According to ML-DFT (PBEsol), a (001) slab of strontium tin carbide SrSnC (space group P21/m) has a γ_surf of 0.47 J m⁻².